# Machine-learning estimates for real and hypothetical materials (not calculations)

tetragonal Hf(CN<sub>2</sub>)<sub>2</sub> (hafnium carbodiimide) in No. 82
functional: ML-r²SCAN
mean electron mass: 1.28 m_e

monoclinic C<sub>6</sub>H<sub>24</sub>I<sub>2</sub>N<sub>4</sub>O<sub>2</sub> in No. 14
functional: ML-HSE06 with spin-orbit coupling where it matters, over all directions
mean electron mass: 0.95 m_e

Ba2In2S2O3 in C2/m
functional: ML-r²SCAN
mean electron mass: 0.32 m_e

orthorhombic Ba<sub>2</sub>ZnAsP in No. 36
functional: ML-r²SCAN+rVV10
mean electron mass: 0.33 m_e

rhombohedral Cd<sub>3</sub>Bi<sub>2</sub>Se<sub>6</sub> in No. 161
functional: ML-r²SCAN+rVV10
mean electron mass: 0.49 m_e

orthorhombic SrLaAgS<sub>3</sub> in No. 63
functional: ML-r²SCAN+rVV10
mean electron mass: 0.92 m_e

rhombohedral YInTe<sub>3</sub> in No. 160
functional: ML-r²SCAN+rVV10
mean electron mass: 0.31 m_e

triclinic CsVWS<sub>2</sub>O<sub>12</sub> in No. 2
functional: ML-r²SCAN
mean electron mass: 4.5 m_e